# Values estimated by a neural network for known or invented materials

orthorhombic FOV [Pna21], T = 300 K by ML-r2SCAN+U -> kL (no isotope scattering) 12.5 W m⁻¹ K⁻¹
monoclinic ordered Cu2Mg0.125Hg0.875GeS4 [Cm], temperature: 300 by ML-r²SCAN -> isotropic average of the lattice thermal conductivity tensor at room temperature without isotopic disorder (phonon Boltzmann equation, r2SCAN meta-GGA) 1.13 W m⁻¹ K⁻¹
monoclinic MgS7Y4 [Cm], temperature: 300 by ML-r2SCAN+rVV10 -> isotropic average of the lattice thermal conductivity tensor at room temperature without isotopic disorder (phonon Boltzmann equation, r2SCAN meta-GGA) 1.42 W m⁻¹ K⁻¹
orthorhombic Ca2MgO4Sr [Cmmm] by ML-r²SCAN -> isotropic average of the lattice thermal conductivity tensor at room temperature without isotopic disorder (phonon Boltzmann equation, r2SCAN meta-GGA) 4.8 W m⁻¹ K⁻¹
AlGe2P [R3m], at 300 K by ML-r²SCAN -> kL (no isotope scattering) 54 W m⁻¹ K⁻¹
trigonal CN4Zr2 [P-3m1], T = 300 K by ML-r²SCAN -> kL (no isotope scattering) 4.3 W m⁻¹ K⁻¹
rhombohedral ordered Zn0.0625Mg0.9375O [R3m], temperature: 300 by ML-r²SCAN -> isotropic average of the lattice thermal conductivity tensor at room temperature without isotopic disorder (phonon Boltzmann equation, r2SCAN meta-GGA) 30.9 W m⁻¹ K⁻¹
HfSeS [P-3m1], temperature: 300 by ML-r2SCAN+rVV10 -> isotropic average of the lattice thermal conductivity tensor at room temperature without isotopic disorder (phonon Boltzmann equation, r2SCAN meta-GGA) 10.2 W m⁻¹ K⁻¹
monoclinic I4RbY [C2/c], T = 300 K by ML-r2SCAN+rVV10 -> kL (no isotope scattering) 0.33 W m⁻¹ K⁻¹
Mg3CaO4 [Cmmm], at 300 K by ML-r²SCAN -> kL (no isotope scattering) 13.5 W m⁻¹ K⁻¹
cubic Rh2Se4Zn [Fd-3m], T = 300 K by ML-r²SCAN -> kL (no isotope scattering) 15.3 W m⁻¹ K⁻¹
monoclinic CuF4Na2 [C2/m], T = 300 K by ML-r2SCAN+U -> kL (no isotope scattering) 2.63 W m⁻¹ K⁻¹
triclinic C14H21N3OS [P-1], temperature: 300 by ML-r²SCAN -> isotropic average of the lattice thermal conductivity tensor at room temperature without isotopic disorder (phonon Boltzmann equation, r2SCAN meta-GGA) 1.43 W m⁻¹ K⁻¹
tetragonal Li2ScSe4Tl [I-4] by ML-r2SCAN+rVV10 -> isotropic average of the lattice thermal conductivity tensor at room temperature without isotopic disorder (phonon Boltzmann equation, r2SCAN meta-GGA) 2.13 W m⁻¹ K⁻¹
monoclinic CdFe2I8 [C2/m], T = 300 K by ML-r2SCAN+U+rVV10 -> kL (no isotope scattering) 0.48 W m⁻¹ K⁻¹
orthorhombic ordered Sr0.5Ca0.5TiN2 [Pmmn], T = 300 K by ML-r²SCAN -> kL (no isotope scattering) 5.9 W m⁻¹ K⁻¹
orthorhombic Cs10Mn2Se16Ti3Zn3 [Fddd], T = 300 K by ML-r2SCAN+rVV10 -> kL (no isotope scattering) 0.40 W m⁻¹ K⁻¹
monoclinic Cd7Cs12MnNb4S24 [C2/c], temperature: 300 by ML-r2SCAN+rVV10 -> isotropic average of the lattice thermal conductivity tensor at room temperature without isotopic disorder (phonon Boltzmann equation, r2SCAN meta-GGA) 0.36 W m⁻¹ K⁻¹
orthorhombic IInO4Tl4 [Cmmm], temperature: 300 by ML-r²SCAN -> isotropic average of the lattice thermal conductivity tensor at room temperature without isotopic disorder (phonon Boltzmann equation, r2SCAN meta-GGA) 1.07 W m⁻¹ K⁻¹
monoclinic Cs2PbSn4Zn [Cc] by ML-r²SCAN -> isotropic average of the lattice thermal conductivity tensor at room temperature without isotopic disorder (phonon Boltzmann equation, r2SCAN meta-GGA) 0.48 W m⁻¹ K⁻¹
triclinic B2Cd2S5 [P-1] by ML-r²SCAN -> isotropic average of the lattice thermal conductivity tensor at room temperature without isotopic disorder (phonon Boltzmann equation, r2SCAN meta-GGA) 1.35 W m⁻¹ K⁻¹
orthorhombic AlBeHO5Si [Pmm2], T = 300 K by ML-r²SCAN -> kL (no isotope scattering) 22.0 W m⁻¹ K⁻¹
trigonal Be4Hg3Mn5Te12 [P3m1], T = 300 K by ML-r2SCAN+rVV10 -> kL (no isotope scattering) 1.98 W m⁻¹ K⁻¹
triclinic Al3As2CuSe2 [P1], temperature: 300 by ML-r²SCAN -> isotropic average of the lattice thermal conductivity tensor at room temperature without isotopic disorder (phonon Boltzmann equation, r2SCAN meta-GGA) 10.2 W m⁻¹ K⁻¹